Approximate values: calculated results with some random noise added.

Note on trigonal Ta2C(01-11) on a hexagonal WN(10-10) substrate: work of separation with approximate r²SCAN+rVV10 is about 2.75 J/m².
In approximate r2SCAN, the binding energy (positive if they attract) (Al_La(0) + O_i(-2) → Al_La–O_i(-2)) associated with the Al-O pair (Al_La–O_i) in hexagonal lanthanum oxide (P-3m1) is 0.51 eV.
For N on O's site next to a vacancy of Zn in InGaZnO4 (P2/m, an ordered alloy) (remark: the host may rearrange around N_O–v_Zn(0); N_O–v_Zn can rearrange into a lower defect; the host may rearrange around v_Zn(0)), the binding energy (positive if they attract) (between neutral defects) at the approximate HSE06 level of theory is 2.2 eV.
For reference, the approximate HSE06 binding energy (positive if they attract) (C_N(-1) + F_N(+2) → C_N–F_N(+1)) for C on N's site next to F on N's site in wurtzite GaN (P63mc) is 0.63 eV.
Approximate HSE06 predicts the binding energy (positive if they attract) (between neutral defects) for the vacancy-H pair (v_In–H_i) in bixbyite indium oxide to be about 1.91 eV.
The approximate r2SCAN data give the segregation energy at the deepest site for rhodium containing dissolved tantalum at 550 kelvin as about 0.09 eV.
Modelling P for Si in plane 5 (site 1, with 4 Si as neighbours) at a contact of amorphous Ti0.50Si0.50 on Si, sample 10 with approximate r²SCAN (VASP, relaxed), one finds that the segregation energy from the bulk is -0.05 eV.
The approximate r²SCAN+rVV10 value of the work of separation for monoclinic Zn3Mo2O9(101) on a rhombohedral GaBO3(10-14) substrate is about 0.44 J/m².
